According to ML-r2SCAN, Ca6In6La2Ni4Pt13 (Cmcm) (remark: without LO-TO splitting) has a top optical phonon of 249 cm⁻¹. At the ML-r2SCAN level, AlNbO4 (Pbcn) (remark: without LO-TO splitting) shows a top optical phonon of 872 cm⁻¹. According to ML-r²SCAN+U, PrScCuTiO6 (P21) (remark: without LO-TO splitting) has a top optical phonon of 749 cm⁻¹. At the ML-r²SCAN+rVV10 level, BaBi4Mg5 (P-3m1) (remark: without LO-TO splitting) shows a top optical phonon of 238 cm⁻¹. According to ML-r2SCAN, LuNO28Y16 (Cc) (remark: without LO-TO splitting) has a top optical phonon of 788 cm⁻¹. According to ML-r2SCAN, NNa5O4S4Sr2W (Cmc21) (remark: without LO-TO splitting) has a top optical phonon of 1203 cm⁻¹. At the ML-r2SCAN level, Cu6Mg5Pb3Y2Zn20 (P4/n) (remark: without LO-TO splitting) shows a top optical phonon of 266 cm⁻¹. According to ML-r2SCAN, CdIn4Sb4Se (R3m) (remark: without LO-TO splitting) has a top optical phonon of 199 cm⁻¹. According to ML-r2SCAN, Cu4HfMn2Ni2Pd2 (P63/m) (remark: without LO-TO splitting) has a top optical phonon of 267 cm⁻¹. According to ML-r2SCAN, CuInMo2O8 (C2/m) (remark: without LO-TO splitting) has a top optical phonon of 891 cm⁻¹. According to ML-r²SCAN+rVV10, NaLiNi2Te2S2 (C2) (remark: without LO-TO splitting) has a top optical phonon of 389 cm⁻¹. According to ML-r2SCAN, As2O5PtSr (P21/c) (remark: without LO-TO splitting) has a top optical phonon of 842 cm⁻¹. According to ML-r2SCAN, double perovskite Ca2NbO6Sc (remark: without LO-TO splitting) has a top optical phonon of 797 cm⁻¹. According to ML-r2SCAN, Ge2O3Se3Ti (Cmm2) (remark: without LO-TO splitting) has a top optical phonon of 778 cm⁻¹. At the ML-r2SCAN level, AgAlCa3F12Pd (P-1) (remark: without LO-TO splitting) shows a top optical phonon of 616 cm⁻¹. At the ML-r²SCAN+rVV10 level, Rb2LaCeTe4 (P2/m) (remark: without LO-TO splitting) shows a top optical phonon of 143 cm⁻¹. According to ML-r²SCAN+rVV10, AlCa3Li3Sb4 (P63mc) (remark: without LO-TO splitting) has a top optical phonon of 392 cm⁻¹. According to ML-r2SCAN, BaO6PtV (P312) (remark: without LO-TO splitting) has a top optical phonon of 708 cm⁻¹. At the ML-r²SCAN+rVV10 level, BeCa3Te4 (P-43m) (remark: without LO-TO splitting) shows a top optical phonon of 335 cm⁻¹. At the ML-r2SCAN level, Ge3Li3O20Se2Ti2Tm3 (Pnma) (remark: without LO-TO splitting) shows a top optical phonon of 932 cm⁻¹. According to ML-r2SCAN, Ca9Sn3O (P-3m1) (remark: without LO-TO splitting) has a top optical phonon of 324 cm⁻¹. At the ML-r2SCAN level, F6InLa (F23) (remark: without LO-TO splitting) shows a top optical phonon of 539 cm⁻¹. According to ML-r²SCAN+U, Cu12Mn16O48RhTh3 (Pmmn) (remark: without LO-TO splitting) has a top optical phonon of 695 cm⁻¹. According to ML-r2SCAN, N8Na2Nb3PY2 (C2) (remark: without LO-TO splitting) has a top optical phonon of 889 cm⁻¹. According to ML-r2SCAN, BaIn3Ta4O12 (R-3m) (remark: without LO-TO splitting) has a top optical phonon of 798 cm⁻¹. At the ML-r2SCAN level, ZnCo2O4 (P2/m) (remark: without LO-TO splitting) shows a top optical phonon of 658 cm⁻¹. According to ML-r2SCAN, BiOAt (P4/nmm) (remark: without LO-TO splitting) has a top optical phonon of 416 cm⁻¹. At the ML-r2SCAN level, C18Sn13Y10 (I-43m) (remark: without LO-TO splitting) shows a top optical phonon of 1212 cm⁻¹. According to ML-r2SCAN, Bi3Eu3F12P2 (Pbcm) (remark: without LO-TO splitting) has a top optical phonon of 547 cm⁻¹. At the ML-r²SCAN+rVV10 level, Pr2SnTe4 (Pnma) (remark: without LO-TO splitting) shows a top optical phonon of 159 cm⁻¹. According to ML-r2SCAN, NaTi6C3S6 (P-31m) (remark: without LO-TO splitting) has a top optical phonon of 619 cm⁻¹. At the ML-r²SCAN+U+rVV10 level, Br3Y (R-3) (remark: without LO-TO splitting) shows a top optical phonon of 222 cm⁻¹.